Properties predicted by machine learning for materials that may not exist (not calculations)

According to ML-DFT-r2SCAN, a (100) slab of triclinic Au₆S₈Zr [P1, #1] has an adsorption energy of CO by r2SCAN of -0.6 eV.
At the ML model of the study of adsorption in HSE06 (starting from r2SCAN+rVV10's structures) level, a (110) slab of monoclinic Ba₂N₂Te [C2/c, #15] shows an adsorption energy of S by HSE06 of -1.4 eV.
According to an ML model of the study of adsorption in HSE06 (starting from r2SCAN's structures), a (010) slab of orthorhombic BiHf [Cmcm, #63] has an adsorption energy of H by HSE06 of -1.2 eV.
At the ML-RPBE level, a (100) slab of orthorhombic Nb₅Rh₆Zr [Cmmm, #65] shows an adsorption energy of N by RPBE of -1.7 eV.
According to ML-DFT-r2SCAN, the (0001) surface of U2MoIr3 [P63/mmc] has an adsorption energy of H by r2SCAN of -0.6 eV.
At the ML-DFT-r2SCAN level, a (001) slab of monoclinic ordered V₄Sn₀.₅Si₄.₅Sb₃ [Cm, #8] shows an adsorption energy of NH3 by r2SCAN of -0.7 eV.
At the ML model of the study of adsorption in HSE06 (starting from r2SCAN's structures) level, the (001) surface of Si3B4 [C2/m] shows an adsorption energy of H by HSE06 of -0.7 eV.
According to an ML model of the study of adsorption in HSE06 (starting from r2SCAN's structures), the (001) surface of Ti2BeB [P21/m] has an adsorption energy of NH3 by HSE06 of -1.4 eV.
According to ML-RPBE, a (112) slab of tetragonal Au₁₁CaCo [I4/mcm, #140] has an adsorption energy of H by RPBE of -0.1 eV.
At the ML-RPBE level, a (103) slab of tetragonal CaCu₂Ge₂ [I4/mmm, #139] shows an adsorption energy of O by RPBE of -0.4 eV.
At the ML model of the study of adsorption in HSE06+D4 (starting from r2SCAN's structures) level, a (110) slab of tetragonal LiN₂Ti [P4/mmm, #123] shows an adsorption energy of H by HSE06+D4 of -1.4 eV.
At the ML-RPBE level, a (0001) slab of hexagonal CrRu₃ [P6₃/mmc, #194] shows an adsorption energy of CO by RPBE of -1.6 eV.
According to ML-DFT-r2SCAN, a (112̄0) slab of hexagonal Bi₂LaO₉Sc₃ [P6₃, #173] has an adsorption energy of H by r2SCAN of 0.1 eV.
At the ML model of the study of adsorption in HSE06+D4 (starting from r2SCAN+rVV10's structures) level, a (111) slab of cubic ordered MgTe₀.₈₇₅S₀.₁₂₅ [P4̄3m, #215] shows an adsorption energy of O by HSE06+D4 of 0.5 eV.
At the ML-DFT-r2SCAN level, the (001) surface of ZrY3As2 [I4mm] shows an adsorption energy of F by r2SCAN of -3.2 eV.
At the ML model of the study of adsorption in HSE06+D4 (starting from r2SCAN's structures) level, a (111) slab of orthorhombic Bi₂SeSr₄ [Pbam, #55] shows an adsorption energy of N by HSE06+D4 of 0.6 eV.
At the ML-RPBE level, a (110) slab of tetragonal Nb₅Sb₄ [I4/m, #87] shows an adsorption energy of CO by RPBE of -1.0 eV.
At the ML model of the study of adsorption in HSE06 (starting from r2SCAN's structures) level, the (100) surface of Fe2Cr3O12 [Ia-3d] shows an adsorption energy of OH by HSE06 of 2.2 eV.
According to ML-RPBE, a (010) slab of monoclinic Ag₂BeGeS₃Se [Cm, #8] has an adsorption energy of O by RPBE of 1.1 eV.
According to ML-RPBE, a (123) slab of orthorhombic Al₈Ca₂Cr [Immm, #71] has an adsorption energy of CH3 by RPBE of 0.5 eV.
At the ML-RPBE level, a (110) slab of monoclinic PS₂Sc₆Te₃ [C2/m, #12] shows an adsorption energy of C by RPBE of 2.7 eV.
At the ML model of the study of adsorption in HSE06+D4 (starting from r2SCAN+rVV10's structures) level, a (001) slab of tetragonal S₂TeTm₂ [P4̄2m, #111] shows an adsorption energy of O by HSE06+D4 of 0.7 eV.
At the ML model of the study of adsorption in HSE06 (starting from r2SCAN's structures) level, a (0001) slab of hexagonal O₂Pt₃ [P6₃/mmc, #194] shows an adsorption energy of H by HSE06 of -1.2 eV.
According to an ML model of the study of adsorption in HSE06+D4 (starting from r2SCAN's structures), the (001) surface of Ti6VAl5 [P2/m] has an adsorption energy of CH3 by HSE06+D4 of -0.3 eV.